Machine-learning estimates, not calculations

ML-r²SCAN+rVV10 gives a film of tetragonal GeO2 (110) on cubic CdSe (110) an interface separation energy of 0.86 J/m².
ML-r²SCAN+rVV10 gives a film of hexagonal Re (10-10) on cubic Pt (100) an interface separation energy of 5.7 J/m².